Estimates for ideal, clean interfaces

ML-estimated r2SCAN+rVV10 gives copper(110) (Fm3̄m) on top of Sm₂O₂Te(101) (I4/mmm) (remark: this method failed a lab check: work of separation) a work of separation of 1.23 J/m^2.
ML-estimated r2SCAN+rVV10 gives cadmium selenide (101̄0) (P6₃mc) on top of KSmS₂(0001) (R3̄m) a work of separation of 0.33 J/m^2.
ML-estimated r2SCAN+rVV10 predicts that Fm-3m Ac(111) on I41md NbP(101) has a work of separation of 3.02 J/m^2.
ML-estimated r2SCAN+rVV10 predicts that molybdenum mononitride (112̄0) (P6₃mc) on top of zirconium tritelluride (001) (P2₁/m) has a work of separation of 1.43 J/m^2.
ML-estimated r2SCAN+rVV10 gives potassium(110) (Im3̄m) on top of MgAu(100) (Pm3̄m) a work of separation of 1.19 J/m^2.
ML-estimated r2SCAN+rVV10 predicts that titanium monoselenide (101̄0) (P6₃/mmc) on top of tantalum disilicide (0001) (P6₄22) has a work of separation of 2.12 J/m^2.
ML-estimated r2SCAN+rVV10 predicts that Nb₃B₂(100) (P4/mbm) on top of HfRu(110) (Pm3̄m) has a work of separation of 4.49 J/m^2.
ML-estimated r2SCAN+rVV10 predicts that iridium triarsenide (100) (Im3̄) on top of magnesium oxide (100) (Fm3̄m) has a work of separation of 0.41 J/m^2.
ML-estimated r2SCAN+rVV10 gives nickel(II) sulfide (112̄0) (R3m) on top of zirconium monogermanide (010) (Pnma) a work of separation of 2.14 J/m^2.
ML-estimated r2SCAN+rVV10 predicts that LuMg(111) (Pm3̄m) on top of potassium sulfide (111) (Fm3̄m) (remark: this method failed a lab check: work of separation) has a work of separation of 1.16 J/m^2.
ML-estimated r2SCAN+rVV10 gives ruthenium(0001) (P6₃/mmc) on top of cesium lead chloride (110) (Pm3̄m) (remark: this method failed a lab check: work of separation) a work of separation of 0.98 J/m^2.
ML-estimated r2SCAN+rVV10 predicts that R-3m PdCoO2(0001) on Fm-3m Pt(110) has a work of separation of 4.29 J/m^2.
ML-estimated r2SCAN+rVV10 predicts that chromium monoboride (111) (Cmcm) on top of YAg(111) (Pm3̄m) has a work of separation of 2.72 J/m^2.
ML-estimated r2SCAN+rVV10 gives titanium diantimonide (101) (I4/mcm) on top of YbIn(111) (Pm3̄m) a work of separation of 1.72 J/m^2.
ML-estimated r2SCAN+rVV10 predicts that thorium monophosphide (100) (Fm3̄m) on top of chromium aluminum carbide (0001) (P6₃/mmc) has a work of separation of 3.12 J/m^2.
ML-estimated r2SCAN+rVV10 gives rubidium chloride (100) (Fm3̄m) on top of dysprosium chloride (021) (Cmcm) a work of separation of 0.16 J/m^2.
ML-estimated r2SCAN+rVV10 predicts that cadmium selenide (100) (F4̄3m) on top of silver aluminum selenide (101) (I4̄2d) has a work of separation of 0.87 J/m^2.
ML-estimated r2SCAN+rVV10 gives Pm-3m LiTl(110) on P3121 AlAsO4(10-12) (remark: this method failed a lab check: work of separation) a work of separation of 2.62 J/m^2.
ML-estimated r2SCAN+rVV10 predicts that Ba₄Sb₂O(001) (I4/mmm) on top of bismuth vanadate (010) (C2/c) has a work of separation of 1.03 J/m^2.
ML-estimated r2SCAN+rVV10 predicts that Zr₃Al₃C₅(0001) (P6₃/mmc) on top of neodymium monotelluride (100) (Fm3̄m) has a work of separation of 1.28 J/m^2.
ML-estimated r2SCAN+rVV10 gives iron platinum (100) (P4/mmm) on top of silver sulfate (111) (Fddd) (remark: this method failed a lab check: work of separation) a work of separation of 1.43 J/m^2.
ML-estimated r2SCAN+rVV10 predicts that PrCd(110) (Pm3̄m) on top of NbRu(111) (P4/mmm) has a work of separation of 3.41 J/m^2.
ML-estimated r2SCAN+rVV10 gives NbRuSb(100) (F4̄3m) on top of tin(IV) fluoride (001) (I4/mmm) a work of separation of 1.4 J/m^2.
ML-estimated r2SCAN+rVV10 predicts that the yttrium(0001)/hafnium germanate (112) interface (remark: this method failed a lab check: a work of adhesion's change between two substrates) has a work of separation of 3.31 J/m^2.